Hf2Ga3 deposited on 3C-SiC(110) by ML-r2SCAN with HSE06 band edges (remark: this method failed a lab check) => n-type Schottky barrier 0.56 eV
lithium holmium vanadium oxide (LiHoV4O12) (space group C2/c) by ML-r2SCAN (remark: without LO-TO splitting) => highest optical phonon frequency at Γ 1025 cm-1
intermetallic Mg2ZrIn3 (space group P4/mmm), point defect v_In[0], In-rich by ML-r2SCAN => formation enthalpy 1.12 eV
intermetallic Ti2FePtZn4 (space group P-4m2) by ML-r2SCAN => formation energy -0.34 eV atom⁻¹
potassium ruthenium oxide (KRuO4) (space group I41/a) by ML-r2SCAN (remark: without LO-TO splitting) => highest optical phonon frequency at Γ 919 cm-1
Cs2CaSnSe2S2 (space group I-4) by ML-r2SCAN+rVV10 (remark: without LO-TO splitting) => highest optical phonon frequency at Γ 333 cm-1
amorphous Si55Sr23Ta12Ti10 oxynitride with 23% N by ML-r2SCAN (remark: a learned potential made the glass) => energy of formation -2.59 eV atom⁻¹
Rh3Te2 on ZnTe(001) by ML-r2SCAN => interfacial energy γ 0.65 J m-2
Na2Nb2(V2O7)3 (space group P63/m) by ML-r2SCAN => formation energy -2.60 eV atom⁻¹
cubic BP(110) grown on trigonal Li2CeP2(0001) by ML-r2SCAN+rVV10 with HSE06 band edges => VBO (BP relative to Li2CeP2) -0.49 eV
terbium titanium oxide (Tb12TiO20) (space group I23) by ML-r2SCAN, without spin-orbit coupling, over all directions => me* 1.92 mₑ
Rb2ZrAs2 (space group Ibam) by ML-r2SCAN+rVV10 => me* 1.31 mₑ
tetragonal CuInSe2(101) covered by tetragonal WSi2(101) by ML-r2SCAN+rVV10 with HSE06 band edges (remark: this method failed a lab check) => n-type Schottky barrier -0.10 eV
Zr2Pd deposited on CdTe(110) by ML-r2SCAN with HSE06 band edges (remark: this method failed a lab check) => n-type Schottky barrier -0.09 eV
ScPd2Ga deposited on ZnS(001) by ML-r2SCAN with HSE06 band edges (remark: this method failed a lab check) => n-type Schottky barrier 0.93 eV
monolayer MoSi2N4 on Ag(100) by ML-r2SCAN+rVV10 with HSE06 band edges (remark: this method failed a lab check) => n-type Schottky barrier 0.09 eV